Task: estimate the ML-DFT (r2SCAN) result for amorphous Ga–Sn–Zr–Zn–O (14.2 at.% Ga, 13.1 at.% Sn, 6.9 at.% Zr, 2.2 at.% Zn and 63.6 at.% O) (remark: a learned potential made the glass).
Answer: static dielectric constant 15

Q: What does ML-DFT (r2SCAN) give for amorphous Sr–Zr–O (47.8 at.% Sr, 1.5 at.% Zr and 50.7 at.% O) (remark: a learned potential made the glass)?
A: The static dielectric constant is 14.

Q: What does ML-DFT (r2SCAN) give for amorphous W–Hf–Y–O–N (15.7 at.% W, 10.8 at.% Hf, 8.4 at.% Y, 33.2 at.% O and 31.9 at.% N) (remark: a learned potential made the glass)?
A: The static dielectric constant is 21.

Task: estimate the ML-DFT (r2SCAN) result for amorphous Ni45La36Zr19 oxide (remark: a learned potential made the glass).
Answer: static dielectric constant 21

Q: What does ML-DFT (r2SCAN) give for amorphous AsTeSe (atomic ratio As:Te:Se = 56:23:21) (remark: a learned potential made the glass)?
A: The static dielectric constant is 17.

Q: What does ML-DFT (r2SCAN) give for amorphous Ga–Zn–O (33 at.% Ga, 8.8 at.% Zn and 58.2 at.% O) (remark: a learned potential made the glass)?
A: The static dielectric constant is 11.

Task: estimate the ML-DFT (r2SCAN) result for amorphous Si–Al–B–Ti–O (21.9 at.% Si, 4.5 at.% Al, 4.2 at.% B, 4.2 at.% Ti and 65.2 at.% O) (remark: a learned potential made the glass).
Answer: static dielectric constant 4.8

Q: What does ML-DFT (r2SCAN) give for amorphous Al68Ga32 oxynitride with 50% N (remark: a learned potential made the glass)?
A: The static dielectric constant is 10.

Task: estimate the ML-DFT (r2SCAN) result for amorphous GeAsSe (atomic ratio Ge:As:Se = 6:38:56) (remark: a learned potential made the glass).
Answer: static dielectric constant 11

Task: estimate the ML-DFT (r2SCAN) result for amorphous B–Si–Sr–O (31.2 at.% B, 6.2 at.% Si, 1.6 at.% Sr and 60.9 at.% O) (remark: a learned potential made the glass).
Answer: static dielectric constant 4.0

Task: estimate the ML-DFT (r2SCAN) result for amorphous Al91B9 oxide (remark: a learned potential made the glass).
Answer: static dielectric constant 8

Q: What does ML-DFT (r2SCAN) give for amorphous Zr46Si44Ta10 oxide (remark: a learned potential made the glass)?
A: The static dielectric constant is 11.